Machine-learning estimates for possibly hypothetical materials (not first-principles results):

ML-r2SCAN+rVV10 run on glassy Lu0.62Hf0.26Te0.08Sn0.04O1.69 (remark: a learned potential made the glass) finished: mass density ρm = 8.9 g/cm³
ML-r2SCAN+rVV10 run on amorphous Ge40As15Se45 (remark: a learned potential made the glass) finished: mass density ρm = 4.7 g/cm³
ML-r2SCAN+rVV10 run on glassy Te0.9B0.1O1.95 (remark: a learned potential made the glass) finished: mass density ρm = 5.4 g/cm³
ML-r2SCAN+rVV10 run on amorphous Si53Ca21Ti14Al12 oxide (remark: a learned potential made the glass) finished: mass density ρm = 2.7 g/cm³
ML-r2SCAN+rVV10 run on glassy Si0.54Al0.39Ca0.07O1.74 (remark: a learned potential made the glass) finished: mass density ρm = 2.5 g/cm³
ML-r2SCAN+rVV10 run on glassy hafnium aluminum oxynitride (Al/(Hf+Al) = 0.42, N/(N+O) = 0.13) (remark: a learned potential made the glass) finished: mass density ρm = 7.5 g/cm³
ML-r2SCAN+rVV10 run on glassy Te0.77S0.13Ge0.05Ag0.05 (remark: a learned potential made the glass) finished: mass density ρm = 5.6 g/cm³
ML-r2SCAN+rVV10 run on glassy Te0.45Si0.3Zr0.25O2 (remark: a learned potential made the glass) finished: mass density ρm = 4.5 g/cm³
ML-r2SCAN+rVV10 run on amorphous Si73Zr16C11 oxynitride with 25% N (remark: a learned potential made the glass) finished: mass density ρm = 3.0 g/cm³
ML-r2SCAN+rVV10 run on glassy Sn0.42In0.35Zn0.23Ox (remark: a learned potential made the glass) finished: mass density ρm = 6.6 g/cm³
ML-r2SCAN+rVV10 run on glassy Te0.31Si0.3Ti0.29P0.1 (remark: a learned potential made the glass) finished: mass density ρm = 4.5 g/cm³
ML-r2SCAN+rVV10 run on glassy ZrO2–Ta2O5 (67.5 mol% ZrO2, 32.5 mol% Ta2O5) (remark: a learned potential made the glass) finished: mass density ρm = 6.8 g/cm³
ML-r2SCAN+rVV10 run on amorphous Bi78Lu15Mo7 oxide (remark: a learned potential made the glass) finished: mass density ρm = 8.3 g/cm³
ML-r2SCAN run on melt-quenched amorphous Co0.82Si0.07P0.07Zr0.04 (remark: a learned potential made the glass) finished: mass density ρm = 8.2 g/cm³
ML-r2SCAN run on amorphous Zn84Cu16 (remark: a learned potential made the glass) finished: mass density ρm = 7.2 g/cm³
ML-r2SCAN+rVV10 run on glassy Ti0.55Al0.45O1.78 (remark: a learned potential made the glass) finished: mass density ρm = 3.6 g/cm³
ML-r2SCAN+rVV10 run on amorphous P51Si49 oxide (remark: a learned potential made the glass) finished: mass density ρm = 2.4 g/cm³
ML-r2SCAN+rVV10 run on glassy Te0.64Se0.27Ni0.09 (remark: a learned potential made the glass) finished: mass density ρm = 5.4 g/cm³
ML-r2SCAN run on melt-quenched amorphous Ta0.71Mo0.25Fe0.04 (remark: a learned potential made the glass) finished: mass density ρm = 14.7 g/cm³
ML-r2SCAN+rVV10 run on amorphous Zr33Hf30Ti24La13 oxide (remark: a learned potential made the glass) finished: mass density ρm = 6.5 g/cm³
ML-r2SCAN run on melt-quenched amorphous Zr0.55Ni0.25Al0.2 (remark: a learned potential made the glass) finished: mass density ρm = 6.4 g/cm³
ML-r2SCAN+rVV10 run on glassy Te0.57Ga0.43 (remark: a learned potential made the glass) finished: mass density ρm = 5.4 g/cm³
ML-r2SCAN+rVV10 run on glassy Te0.46Mg0.26Se0.21Si0.07 (remark: a learned potential made the glass) finished: mass density ρm = 4.5 g/cm³
ML-r2SCAN+rVV10 run on glassy Nb0.59Zr0.37Si0.04O2.29 (remark: a learned potential made the glass) finished: mass density ρm = 4.7 g/cm³
ML-r2SCAN+rVV10 run on glassy Pb0.88Nb0.12O1.18 (remark: a learned potential made the glass) finished: mass density ρm = 7.7 g/cm³
ML-r2SCAN run on melt-quenched amorphous Fe0.77P0.15C0.08 (remark: a learned potential made the glass) finished: mass density ρm = 7.1 g/cm³
ML-r2SCAN+rVV10 run on amorphous Ge38La27Ba26Al9 oxide (remark: a learned potential made the glass) finished: mass density ρm = 5.1 g/cm³
ML-r2SCAN+rVV10 run on glassy Se0.4S0.36Sb0.24 (remark: a learned potential made the glass) finished: mass density ρm = 4.2 g/cm³
ML-r2SCAN+rVV10 run on glassy SiO2–MgO–Na2O–Ta2O5 (84.4 mol% SiO2, 11.5 mol% MgO, 2.1 mol% Na2O, 2.1 mol% Ta2O5) (remark: a learned potential made the glass) finished: mass density ρm = 2.5 g/cm³
ML-r2SCAN+rVV10 run on glassy Sn0.59Zn0.28Si0.07Hf0.06O1.72 (remark: a learned potential made the glass) finished: mass density ρm = 6.3 g/cm³
ML-r2SCAN run on melt-quenched amorphous Ni0.79B0.17Co0.04 (remark: a learned potential made the glass) finished: mass density ρm = 8.6 g/cm³
ML-r2SCAN+rVV10 run on glassy lanthanum silicon oxynitride (Si/(La+Si) = 0.24, N/(N+O) = 0.5) (remark: a learned potential made the glass) finished: mass density ρm = 5.8 g/cm³